Machine-learning estimates, not calculations

{"formula": "ferroelectric orthorhombic HfO2", "case": "defect pair of tin incorporated on the hafnium sublattice and sulfur incorporated on the oxygen sublattice", "xc": "ML-estimated HSE06", "remark": "shallow levels aren't counted", "trap level E_t − E_v (4+/6+) [eV]": 0.9}
{"formula": "4H-SiC", "sg": "P63mc", "case": "N on Si's site next to Te on Si's site", "xc": "surrogate HSE06", "remark": "shallow levels aren't counted", "trap level E_t − E_v (2+/3+) [eV]": 0.78}